Estimates from a network trained on simulations for known or invented materials.

VTaTi₃O₁₁ (P2₁/m, No. 11)
functional: ML-r2SCAN meta-GGA
hole mass: 3.18 m_e

H₁₁W₅C₁₀N (P1, No. 1)
functional: ML-r2SCAN+rVV10
hole mass: 1.45 m_e

KRbGa6I8Cl8 (F222)
functional: ML-r2SCAN+rVV10
hole mass: 4.7 m_e

K₂Ba₂B₁₀O₁₉H₂ (P-1, No. 2)
functional: ML-r2SCAN meta-GGA
hole mass: 16.3 m_e

IrNaCl₅ (C2/c, No. 15)
functional: ML-r2SCAN+rVV10
hole mass: 3.4 m_e

Pm32PN31 (Cm)
functional: ML-r2SCAN meta-GGA
hole mass: 0.75 m_e

BiSr₃As (P2₁/c, No. 14)
functional: ML-r2SCAN meta-GGA
hole mass: 1.35 m_e

C₁₂H₁₀BrSO (P-1, No. 2)
functional: ML-r2SCAN+rVV10
hole mass: 5.9 m_e

RuCeSr₄O₈ (Cmmm, No. 65)
functional: ML-r2SCAN meta-GGA
hole mass: 4.5 m_e

KUInO6 (Imma)
functional: ML-r2SCAN meta-GGA
hole mass: 4.1 m_e

TlCs₂PCl₆ (Fm-3m, No. 225)
functional: ML-r2SCAN+rVV10
hole mass: 0.200 m_e

CoCuP₂O₇ (P1, No. 1)
functional: ML-r2SCAN meta-GGA
hole mass: 11.1 m_e